Surrogate-model predictions

bcc W(100)/TaB2(10-12) interface by estimated r2SCAN+rVV10 → work of separation 6.43 J/m²